Estimated by a model fitted to DFT

Q: What does estimated HSE06 give for the As_O substitutional defect next to Ga at a site normally held by Al in θ-Al2O3 (remark: shallow levels aren't counted)?
A: The CBM-referenced depth of ε(0/-1) is 3.42 eV.

Q: What does estimated HSE06 give for the Ge_Mo-Na_Mo pair in molybdenite (MoS2) [P63/mmc] (remark: shallow levels aren't counted)?
A: The energy of the 0/-1 transition below the conduction band bottom is 1.42 eV.

Q: What does ML-estimated HSE06 give for substitutional Te on the O site with the C_O substitutional defect as its nearest neighbour in α-quartz SiO2 (remark: shallow levels aren't counted)?
A: The E_C − ε(-1/-2) is 2.23 eV.

Q: What does surrogate HSE06 give for a complex of Ti in place of one B atom and interstitial N in bulk hexagonal BN (remark: shallow levels aren't counted)?
A: The depth of the 0/-1 level below the CBM is 2.23 eV.

Q: What does ML-estimated HSE06 give for the Al_La-V_Al complex in rhombohedral LaAlO3 (remark: shallow levels aren't counted)?
A: The -1/-3 thermodynamic level below the CBM is 4.15 eV.

Task: estimate the ML-estimated HSE06 result for the first-neighbour pair formed by P at a site normally held by Ce and Si at a site normally held by O in ceria (CeO2) [Fm-3m] (remark: shallow levels aren't counted).
Answer: E_C − ε(+7/+5) 2.18 eV

Task: estimate the ML-HSE06 result for the Cd-on-La substitution as a nearest neighbour of substitutional Zr on the La site in hexagonal La2O3 (remark: shallow levels aren't counted).
Answer: 0/-2 transition level relative to the CBM (downward) 0.47 eV

Q: What does estimated HSE06 give for a complex of the C-on-O substitution and an extra Mn atom between lattice sites at nearest-neighbour separation in bixbyite In2O3 (remark: shallow levels aren't counted)?
A: The +3/+2 transition level relative to the CBM (downward) is 0.54 eV.